# Values estimated by a neural network for known or invented materials (not simulated directly)

[ML-r²SCAN+rVV10 with HSE06 band edges] hexagonal MgTe(101̄0) grown on cubic PbS(110): valence-band offset (MgTe minus PbS) = -0.56 eV
[ML-r²SCAN+rVV10 with HSE06 band edges] P4/nmm TmOI(001) on Pbca PdS2(001) (remark: 4f levels left out): valence-band offset (TmOI minus PdS₂) = -1.46 eV
[ML-r²SCAN+rVV10 with HSE06 band edges] Pnnm FeAs2(101) on P41212 SiO2(001): valence-band offset (FeAs₂ minus SiO₂) = 3.43 eV
[ML-r²SCAN+rVV10 with HSE06 band edges] cubic ZnS(110) grown on cubic Ge(110), lattice match 4: valence-band offset (ZnS minus Ge) = -2.17 eV
[ML-r²SCAN+rVV10 with HSE06 band edges] orthorhombic PbO(100) grown on monoclinic BiS₂(101̄): valence-band offset (PbO minus BiS₂) = -0.06 eV
[ML-r²SCAN+rVV10 with HSE06 band edges] tetragonal HfO₂(100) grown on orthorhombic RbO(011): valence-band offset (HfO₂ minus RbO) = -2.84 eV
[ML-r²SCAN+rVV10 with HSE06 band edges] orthorhombic Sb₂S₃(100) grown on trigonal TiS₂(0001): valence-band offset (Sb₂S₃ minus TiS₂) = -0.10 eV
[ML-r²SCAN+rVV10 with HSE06 band edges] cubic SrO(100) grown on tetragonal CuInSe₂(101): valence-band offset (SrO minus CuInSe₂) = -0.87 eV
[ML-r²SCAN+rVV10 with HSE06 band edges] rhombohedral NdAlO₃(112̄0) grown on cubic Ge(111), lattice match 2 (remark: 4f levels left out): valence-band offset (NdAlO₃ minus Ge) = -4.12 eV
[ML-r²SCAN+rVV10 with HSE06 band edges] hexagonal Na₃P(0001) grown on tetragonal SrO₂(001): valence-band offset (Na₃P minus SrO₂) = 2.80 eV
[ML-r²SCAN+rVV10 with HSE06 band edges] cubic Ge(100) grown on monoclinic Cu₂SnS₃(010): valence-band offset (Ge minus Cu₂SnS₃) = 0.49 eV
[ML-r²SCAN+rVV10 with HSE06 band edges] Pbca ZnSb(100) on I-42d MgGeAs2(001): valence-band offset (ZnSb minus MgGeAs₂) = 0.50 eV
[ML-r²SCAN+rVV10 with HSE06 band edges] tetragonal NiSi₃P₄(102) grown on tetragonal SnO₂(100), lattice match 3: valence-band offset (NiSi₃P₄ minus SnO₂) = 3.21 eV
[ML-r²SCAN+rVV10 with HSE06 band edges] rhombohedral Bi₂GeTe₄(0001) grown on cubic C(110), lattice match 2: valence-band offset (Bi₂GeTe₄ minus C) = 1.09 eV
[ML-r²SCAN+rVV10 with HSE06 band edges] rhombohedral Fe₂O₃(0001) grown on cubic Rb₂PtCl₆(111): valence-band offset (Fe₂O₃ minus Rb₂PtCl₆) = 1.30 eV
[ML-r²SCAN+rVV10 with HSE06 band edges] hexagonal CuAlO₂(101̄0) grown on cubic GaAs(111)B, lattice match 2: valence-band offset (CuAlO₂ minus GaAs) = -1.79 eV